Estimated by a model fitted to DFT

R3m NiS(11-20) on P4/mmm FePt(001) was studied in ML-estimated r²SCAN+rVV10, where its work of separation equals 3.6 J m-2.
Fm-3m YH2(111) on P4/mmm PdHg(111) was studied in ML-estimated r²SCAN+rVV10, where its work of separation equals 2 J m-2.
Within ML-estimated r²SCAN+rVV10, Fd-3m Si(111) on P63mc GaN(0001)B is found to have a work of separation of 2.8 J m-2.
Fm-3m Co(100) on P-421m AgYTe2(001) was studied in ML-estimated r²SCAN+rVV10 (remark: this method failed a lab check: work of separation), where its work of separation equals 1.5 J m-2.
B₁₃C₂(0001) on LaCu₂(0001) was studied in ML-estimated r²SCAN+rVV10, where its work of separation equals 3.2 J m-2.
Within ML-estimated r²SCAN+rVV10, LuIr₂(110) on Nb₃Sn(110) is found to have a work of separation of 6.8 J m-2.
MnGa(001) on YB₆(110) was studied in ML-estimated r²SCAN+rVV10, where its work of separation equals 3.7 J m-2.
FeS₂(100) on P(010) was studied in ML-estimated r²SCAN+rVV10, where its work of separation equals 0.4 J m-2.